# Surrogate-model predictions for real and hypothetical materials (not calculations)

Al₈Fe₄Y (No. 139) by ML-r2SCAN => vib. free energy (298 K) 15 meV per atom
Hg₂LiBr₅ (No. 11) by ML-r2SCAN+rVV10 => vib. free energy (298 K) -75 meV per atom